Machine-learning estimates, not calculations

monoclinic HfO2, Mn on Hf's site next to S on O's site by surrogate HSE06 (remark: shallow levels aren't counted) => thermodynamic +4/+3 level above the valence band 1.4 eV
4H-SiC (#186), complex formed by a tellurium-on-carbon substitution and vanadium at an interstitial site by estimated hybrid DFT (HSE06) (remark: shallow levels aren't counted) => charge-state transition level (1-/0) under the CBM 0.05 eV